A neutral Al monovacancy (V_Al) in Sc6Ru7Al16 (P6_3/mmc) (μ_Al at the Al-rich limit) was studied in ML-r2SCAN, where its energy of formation equals 2.25 eV.

Within ML-r2SCAN+rVV10, a TaC(100) contact to 1L WS2 is found to have an ideal work of separation (unrelaxed) of 0.65 J/m^2.

Within ML-r2SCAN+rVV10, a-Ca39Se61 (remark: a learned potential made the glass) is found to have an E of 35.2 GPa.

Within ML-r2SCAN, Tl4Cu4S3O (P-1) is found to have a r2SCAN high-frequency relative permittivity of 10.9.

Within ML-r2SCAN, a neutral N vacancy in La3ZnN (Pmc21) (N-rich) is found to have an energy of formation of 3.64 eV.

Within ML-r2SCAN+rVV10, a-Mg0.57Zr0.25Hf0.18OxNy (N/(N+O) = 0.5) (remark: a learned potential made the glass) is found to have a mass per unit volume of 5.23 g/cc.

Within ML-r2SCAN, K3MnCd2F9 (P-3m1) is found to have an estimated band gap of 1.75 eV.

The (0 1 3) face of LuNiSn2 (Pnma) was studied in ML-RPBE, where its E_ad of C using RPBE equals 2.65 eV.

The (1 0 0) face of Ta5Re3 (P4/mmm) was studied in ML-r2SCAN, where its workfunction equals 3.87 eV.

Within ML-r2SCAN, the (001) surface of HfZrCu (Cmcm) is found to have a surface formation energy of 1.96 J/m^2.

CrTaS4 (P4mm) was studied in ML-r2SCAN+rVV10, where its compression modulus equals 43.0 GPa.

a-Lu0.46Hf0.31La0.23O1.655 was studied in ML-r2SCAN (remark: a learned potential made the glass), where its static dielectric constant equals 18.7.

Within ML-r2SCAN, Ni3Cu3Al2 (Pmmm) is found to have a compression modulus of 179 GPa.

Within ML-r2SCAN, the (110) surface of Ag4ZnP12 (P21) is found to have a surface formation energy of 0.58 J/m^2.

Sr4Zn8InPd9 (P2_1) was studied in ML-r2SCAN, where its estimated band gap equals 0.00 eV.

a-P0.62La0.38O2.12 was studied in ML-r2SCAN (remark: a learned potential made the glass), where its static dielectric constant equals 10.5.